- tetragonal Fe2AuAlTe4 (No. 127): ML-r2SCAN+rVV10 Young's modulus 38.3 GPa
- tetragonal Ag2BeSiSe4 (No. 82), neutral Se-site vacancy: ML-r²SCAN change in net magnetic moment per vacancy -0.003 μ_B